According to ML-r2SCAN meta-GGA, the (1 0 -1) MgNiZn11 surface in C2/m has a surface energy per unit area of 1.05 J/m².
According to ML-r²SCAN+rVV10 with HSE06 band edges, the Au(100)/1L-PdSe2 junction (remark: this method failed a lab check) has an electron Schottky barrier of 0.80 eV.